Task: estimate the ML-DFT-r2SCAN result for CdGa2S4 in #82.
Answer: electronic permittivity 5.30

Q: What does ML-DFT-r2SCAN give for As2Mg3Se3Y in #62?
A: The electronic permittivity by r2SCAN is 8.5.

Q: What does ML-r2SCAN and r2SCAN+rVV10 give for Ba5GeTe6 in C2/m?
A: The electronic permittivity is 6.59.

Q: What does ML-DFT-HSE06 give for HfS3SeSn2 in #62?
A: The electronic permittivity is 9.2.

Task: estimate the ML-DFT-HSE06 result for CuGaMnS3 in #122.
Answer: electronic permittivity 5.80

Task: estimate the ML-r2SCAN+U and HSE06 result for LiCoPO4 in Pnma.
Answer: electronic permittivity 2.95

Task: estimate the ML-DFT-r2SCAN result for In2S5Ti in #62.
Answer: electronic permittivity 9.3

Task: estimate the ML-DFT-HSE06 result for CsRb3Se2 in #26.
Answer: electronic permittivity 3.48

Q: What does ML-DFT-HSE06 give for Li3Mn4CuP4 in Pccm?
A: The electronic permittivity is 10.6.

Q: What does ML-DFT-r2SCAN give for LiCeYS4 in Pnn2?
A: The electronic permittivity by r2SCAN is 7.43.

Q: What does ML-DFT-HSE06 give for Be2SeTe in #115?
A: The electronic permittivity is 6.21.

Q: What does ML-DFT-HSE06 give for NaScTe2 in R3m?
A: The electronic permittivity is 7.36.

Task: estimate the ML-r2SCAN+U and HSE06 result for O3VZn2 in #71.
Answer: electronic permittivity 4.80

Task: estimate the ML-r2SCAN+U and HSE06 result for CCoF2O3Sr in #173.
Answer: electronic permittivity 2.67

Q: What does ML-DFT-r2SCAN give for CdGe2N4Zn in #82?
A: The electronic permittivity by r2SCAN is 6.10.

Q: What does ML-DFT-r2SCAN give for Cs2AgVS4 in Fddd?
A: The electronic permittivity by r2SCAN is 4.09.